Estimates, from a fitted model

# ML-estimated volume resistivity [μΩ cm]; ML-estimated characteristic Debye temperature [K]; ML-estimated Young modulus [GPa]; ML-estimated enthalpy of formation [eV/at.]; ML-estimated thermal conductivity [W/mK]
FeBi intermetallic = 150 200 87 0.14 7.4
Li(RhSe)2 = 140 240 73 -0.55 6.7
Mn2MgTl0.95In0.05 intermetallic = 130 230 73 -0.01 7.6
yttrium osmium phosphide YOs3P2 = 140 340 250 -0.63 10
TbBiMg intermetallic = 100 220 79 -0.68 3.6
CrFeSi = 160 620 301 -0.34 11
ErZnSi = 70 350 147 -0.66 14
As5Rh = 170 340 151 -0.27 4.2
erbium rhodium boride ErRh2B2 = 37 310 151 -0.73 27
Co5SiB2 = 67 530 249 -0.34 16
Hf4In3 = 72 240 156 -0.31 12
GdOs4Pb12 intermetallic = 150 160 79 0.05 6.0
titanium vanadium carbide TiV4C3 = 55 760 348 -0.66 31
MoAg2 intermetallic = 24 280 148 0.28 34
Ca3.84Sr0.16In2N = 78 300 75 -0.71 6.7
aluminum nickel germanide AlNiGe = 14 420 152 -0.41 59
Nb2As3Ru6W8 = 140 340 294 -0.17 6.3
KMg13 intermetallic = 16 380 46.9 0.01 47
SrO2Sn2 = 52 240 66 -1.84 14
rubidium aluminum iron carbide RbAl2Fe2C = 240 340 110 -0.13 5.5
ZrBIr3 = 52 350 315 -0.70 6.5
manganese carbide MnC6 = 90 720 287 0.19 43
CoGeNb = 170 470 278 -0.50 7.4
gallium iron silicide Ga2Fe5Si = 140 400 176 -0.21 9
La0.7Y0.3 = 90 160 39.9 -0.04 9
In0.06Cd0.94 intermetallic = 14 180 50 0.00 53
Fe3Sn0.14P0.86 = 160 390 179 -0.30 4.9
hafnium selenide HfSe = 90 340 202 -1.28 6.5
Ga2Ni3Se2 = 100 270 94 -0.46 9
calcium barium nitride Ca3BaN = 51 200 27.6 -0.52 16
AsIr5Pt = 80 280 267 -0.05 11
Au5La = 28 170 74 -0.42 27